Surrogate-model predictions

| Formula | Theory | Remark | Work of separation [J m⁻²] |
|---|---|---|---|
| film of tetragonal CuAlS2(110) on cubic CsH(100) | ML-r2SCAN+rVV10 | - | 0.59 |
| film of hexagonal TaSi2(0001) on cubic TiIr3(111) | ML-r2SCAN+rVV10 | - | 5.51 |
| Pt(001)–Al-terminated AlB2(0001) interface | ML-r2SCAN+rVV10 | this method has passed no lab check, and failed one on pairs that react | 5.86 |
| film of CrSi2-type TaGe2(0001) on orthorhombic IrSi(101) | ML-r2SCAN+rVV10 | - | 2.91 |
| film of tetragonal ZrSiS(001) on SiO2(110) [I-42d] | ML-r2SCAN+rVV10 | this method failed a lab check: work of separation | 1.38 |
| P63mc GaN(11-20) on P21 HfZrO4(102) [ferroelectric hafnia (210)] | ML-r2SCAN+rVV10 | - | 1.58 |
| film of CrB-type NiB(010) on CsCl-type TiRe(110) | ML-r2SCAN+rVV10 | - | 5.33 |
| film of hexagonal V2AlC(10-10) on hexagonal PdTe(10-10) | ML-r2SCAN+rVV10 | - | 1.4 |
| film of tetragonal Cs2HgO2(001) on cubic CuI(110) | ML-r2SCAN+rVV10 | - | 0.22 |
| film of cubic LaP(100) on tetragonal Y2Ge2O7(001) | ML-r2SCAN+rVV10 | - | 1.05 |
| Al3Sc(111)–B-terminated MoB2(0001) interface | ML-r2SCAN+rVV10 | this method has passed no lab check, and failed one on pairs that react | 3.02 |
| film of cubic LuRh2(111) on rhombohedral Y2C(0001) | ML-r2SCAN+rVV10 | - | 3.66 |
| film of orthorhombic Ru5Si3(110) on orthorhombic CaZrO3(100) | ML-r2SCAN+rVV10 | this method failed a lab check: work of separation | 1.94 |
| Pm-3m YPt3(100) on Fm-3m NaBr(110) | ML-r2SCAN+rVV10 | this method failed a lab check: work of separation | 0.72 |
| P-3m1 MgCl2(0001) on C2/c Ta2O5(100) | ML-r2SCAN+rVV10 | - | 0.24 |
| P21/m V2O5(001) on Fddd Ag2SeO4(001) | ML-r2SCAN+rVV10 | - | 0.36 |